Machine-learning estimates, not calculations

- tetragonal NbAs(101) on top of hexagonal YSi2(11-20): ML-estimated r²SCAN+rVV10 work of separation 2 J/m²